Neural-network predictions for real and hypothetical materials.

We ran ML-r²SCAN on a (10-10)-oriented La2ZrBi2Se surface [P6_3/mmc] and found that its vacuum work function is 3.54 eV. We ran ML-r²SCAN on a (50-4)-oriented Hf5Ti10SiGe2Sb6 surface [Pm] and found that its vacuum work function is 3.97 eV. We ran ML-r²SCAN on a (110)-oriented Al2SiCu2 surface [I4/mmm] and found that its vacuum work function is 4.50 eV. When a (110)-oriented Zr3Si2 surface [P4/mbm] is calculated with ML-r²SCAN, the vacuum work function is 3.78 eV.